Estimates, from a fitted model

For each compound: ML-estimated energy gap [eV]; ML-estimated Debye temperature [K]; ML-estimated low-frequency dielectric constant
Bi2SeS2, 0.56, 191, 79
Sr<sub>2</sub>P<sub>0.12</sub>Sb<sub>1.88</sub>S<sub>5</sub>, 1.92, 231, 22.5
Ag<sub>1.92</sub>H<sub>0.08</sub>CuS<sub>2</sub>O<sub>8</sub>, 2.39, 267, 8.9
LaRbS4Sn, 2.81, 193, 11.3
Rb<sub>1.746</sub>Cs<sub>0.054</sub>Se, 2.52, 139, 6.6
Cs<sub>3</sub>PW<sub>2.7</sub>Ta<sub>0.3</sub>O<sub>13</sub>, 3.42, 274, 14.8
Zn<sub>4</sub>Fe<sub>2</sub>SeO<sub>10</sub>, 2.41, 437, 12.5
Mo<sub>0.42</sub>IrRu<sub>6.58</sub>O<sub>16</sub>, 0.56, 511, 16.3
InGe<sub>0.2</sub>Sn<sub>0.8</sub>Te<sub>3</sub>, 0.59, 155, 35.7
InOI (P4/nmm), 2.60, 179, 10.6
MoK<sub>3</sub>BrO<sub>4</sub>, 4.41, 228, 6.1
Ge<sub>0.2</sub>Si<sub>1.8</sub>Cl<sub>2</sub>O<sub>3</sub>, 6.57, 291, 4.04
Cu<sub>4</sub>La<sub>4</sub>Rb<sub>2</sub>Se<sub>9</sub>, 1.72, 212, 14.9
SrSe0.95S0.05 (Fm-3m), 3.83, 262, 9.6
AgCr<sub>5</sub>S<sub>8</sub> (F-43m), 1.12, 312, 11.9
AlPrSe<sub>3</sub>, 2.03, 251, 17.3
Eu<sub>2</sub>SbBr<sub>2</sub>, 1.25, 160, 10.6
Ba<sub>3</sub>Dy<sub>1.92</sub>Tb<sub>0.08</sub>O<sub>5</sub>Cl<sub>2</sub>, 4.94, 285, 16.5
InAs<sub>0.87</sub>Sb<sub>0.13</sub>, 0.27, 238, 15.7
Bi<sub>2</sub>Ag<sub>2</sub>Ga<sub>2</sub>S<sub>3</sub>Cl<sub>8</sub>, 2.30, 174, 13.7
MgNaP, 1.88, 432, 12.6
P<sub>2</sub>Sb<sub>2</sub>SiSrZn<sub>3</sub>, 0.76, 274, 18.5
ZnP0.17As0.83Se3, 1.86, 195, 13.9
MoLaN<sub>3</sub>, 1.08, 432, 39.7